Surrogate-model predictions

Within ML-predicted HSE06, the O_i–Na_Hf complex in monoclinic HfO2 is found to have a binding energy (positive if they attract) (Na_Hf(-3) + O_i(0) → Na_Hf–O_i(-3)) of 0.77 eV.
Within ML-HSE06, the Be_i–Mg_Ga complex in zinc-blende GaAs (#216) is found to have a binding energy (positive if they attract) (between neutral defects) of 1.63 eV.
Mg on Zr's site next to interstitial H in HfZrO4 (Pc) (an ordered alloy) was studied in ML-HSE06, where its binding energy (positive if they attract) (Mg_Zr(-2) + H_i(+1) → Mg_Zr–H_i(-1)) equals 0.83 eV.
Within ML-predicted HSE06, the V_B–Ta_B complex in c-BN (remark: shallow levels aren't counted) is found to have a transition level above valence band (-1/-2) of 4.74 eV.
The C_N–Ba_Al complex in w-AlN was studied in ML-HSE06, where its binding energy (positive if they attract) (between neutral defects) equals 1.48 eV.
Within ML-predicted HSE06, the Li_i–Sb_Ge complex in diamond-cubic Ge (#227) is found to have a binding energy (positive if they attract) (between neutral defects) of -0.08 eV.
Within surrogate HSE06, the Zr_Si–Sn_Si complex in zircon-type ZrSiO4 (remark: shallow levels aren't counted) is found to have a transition level above valence band (0/-1) of 5.81 eV.
Within surrogate HSE06, the Zn_Si–La_Hf complex in zircon-type HfSiO4 is found to have a binding energy (positive if they attract) (La_Hf(-1) + Zn_Si(+1) → La_Hf–Zn_Si(0)) of 0.69 eV.
Within ML-predicted HSE06, the Ga_i–Mo_Ga complex in monoclinic Ga2O3 is found to have a binding energy (positive if they attract) (Mo_Ga(0) + Ga_i(+3) → Mo_Ga–Ga_i(+3)) of 0.61 eV.
Within estimated HSE06, the F_O–Ag_Ti complex in antiferrodistortive SrTiO3 (remark: shallow levels aren't counted) is found to have a transition level above valence band (0/-2) of 1.28 eV.
A vanadium interstitial adjacent to a La monovacancy in rhombohedral LaAlO3 (#167) was studied in surrogate HSE06, where its binding energy (positive if they attract) (between neutral defects) equals 11.72 eV.
Interstitial Fe (Fe_i) diffusion in GeO2 (#136) (rutile, q = 0) was studied in estimated HSE06, where its migration barrier equals 0.32 eV.
Vacancy-assisted diffusion of substitutional Au on Si sites in SiC (#186) (4H, q = -1) was studied in surrogate r²SCAN, where its migration barrier equals 4.38 eV.
The V_Zr–Sc_Zr complex in monoclinic ZrO2 was studied in ML-predicted HSE06, where its binding energy (positive if they attract) (between neutral defects) equals -0.2 eV.
Within ML-predicted HSE06, the K_i–P_O complex in theta-Al2O3 is found to have a binding energy (positive if they attract) (P_O(+4) + K_i(+1) → P_O–K_i(+5)) of -1.36 eV.
The Ti_Si–S_N complex in beta-Si3N4 was studied in surrogate HSE06, where its binding energy (positive if they attract) (S_N(-1) + Ti_Si(-1) → S_N–Ti_Si(-2)) equals 0.43 eV.